Rough figures, taken from calculations and perturbed at random

Compound & Space group & Case & Method & Remark & Result \\
\hline
polar orthorhombic HfO2 & - & complex of the N-on-O substitution and one Ta atom in place of a host Hf atom at nearest-neighbour separation & approximate HSE06 & - & thermodynamic +3/+2 level above the valence band 1.77 eV \\
4H-SiC & P63mc & complex of the As_Si substitutional defect and the F_i defect at nearest-neighbour separation & approximate HSE06 & - & binding energy associated with As_Si(+1) + F_i(-1) → As_Si–F_i(0) 0.19 eV \\
sapphire (Al2O3) & - & La on Al's site next to interstitial O & approximate HSE06 & the host may rearrange around O_i(+2) & equilibrium binding energy at the valence band's top 0.3 eV \\
wurtzite GaN & - & complex of a single Sc atom replacing Ga and Al occupying one Ga site at nearest-neighbour separation & approximate HSE06 & - & binding energy of the neutral pair -0.08 eV \\